Machine-learning estimates, not calculations

Compound & Method & Remark & Ideal work of separation [J/m2] \\
\hline
I4/m Nb5Te4(100) on P21/m TaSe3(10-2) & ML-estimated r2SCAN+rVV10 & - & 0.38 \\
Cu(001)/LaInO$_{3}$(010) interface & ML-estimated r2SCAN+rVV10 & this method failed a lab check: a work of adhesion's change between two substrates & 2.13 \\
P213 CoSi(110) on P63/mcm Ti5Si3(10-10) & ML-estimated r2SCAN+rVV10 & - & 4.13 \\
P21/c Pd7Se2(001) on P63/mmc Zn(0001) & ML-estimated r2SCAN+rVV10 & - & 2.39 \\